Surrogate-model predictions

{"compound": "cubic ErSb(100)/zircon-type HfSiO4(101) interface", "method": "ML-estimated r2SCAN+rVV10", "remark": "this method failed a lab check: work of separation", "work of separation [J/m²]": 1.04}
{"compound": "Pm-3m TbMg(110) on Cmcm ScSi(010)", "method": "ML-estimated r2SCAN+rVV10", "work of separation [J/m²]": 1.88}
{"compound": "monoclinic TaSb2(10-1)/orthorhombic AlTaO4(010) interface", "method": "ML-estimated r2SCAN+rVV10", "remark": "this method failed a lab check: work of separation", "work of separation [J/m²]": 0.36}
{"compound": "face-centered cubic Pt(100)/hexagonal Hf3Al3C5(0001) interface", "method": "ML-estimated r2SCAN+rVV10", "work of separation [J/m²]": 5.11}
{"compound": "bct In(101)/rhombohedral RbSmSe2(0001) interface", "method": "ML-estimated r2SCAN+rVV10", "remark": "this method failed a lab check: work of separation", "work of separation [J/m²]": 0.27}
{"compound": "monoclinic CoGe(110)/γ-Ni(100) interface", "method": "ML-estimated r2SCAN+rVV10", "work of separation [J/m²]": 3.82}
{"compound": "Fm-3m KCl(110) on P-3m1 HfS2(0001)", "method": "ML-estimated r2SCAN+rVV10", "work of separation [J/m²]": 0.21}
{"compound": "bct In(101)/SnSe(010) [Cmcm] interface", "method": "ML-estimated r2SCAN+rVV10", "remark": "this method failed a lab check: work of separation", "work of separation [J/m²]": 0.58}
{"compound": "tetragonal Ta2Ni(101)/antifluorite Rh2P(111) interface", "method": "ML-estimated r2SCAN+rVV10", "work of separation [J/m²]": 4.22}
{"compound": "cubic SrHg(110)/face-centered cubic Pt(111) interface", "method": "ML-estimated r2SCAN+rVV10", "work of separation [J/m²]": 3.11}
{"compound": "rhombohedral Ni3C(01-12)/zircon-type YVO4(110) interface", "method": "ML-estimated r2SCAN+rVV10", "remark": "this method failed a lab check: work of separation", "work of separation [J/m²]": 1.27}
{"compound": "tetragonal PdHg(110)/rhombohedral Al2O3(01-12) interface", "method": "ML-estimated r2SCAN+rVV10", "remark": "this method failed a lab check: work of separation", "work of separation [J/m²]": 0.67}
{"compound": "trigonal SrMg2N2(0001)/monoclinic AlNbO4(001) interface", "method": "ML-estimated r2SCAN+rVV10", "work of separation [J/m²]": 1.08}
{"compound": "Pd(001) deposited on ZnTiO3(0001)", "method": "ML-estimated r2SCAN+rVV10", "remark": "this method failed a lab check: a work of adhesion's change between two substrates", "work of separation [J/m²]": 1.26}
{"compound": "CuZn(110) deposited on TiO2-ended SrTiO3(001)", "method": "ML-estimated r2SCAN+rVV10", "remark": "this method failed a lab check: a work of adhesion's change between two substrates", "work of separation [J/m²]": 0.93}
{"compound": "hexagonal Tm(0001)/cubic ZnTe(100) interface", "method": "ML-estimated r2SCAN+rVV10", "remark": "this method failed a lab check: work of separation", "work of separation [J/m²]": 2.02}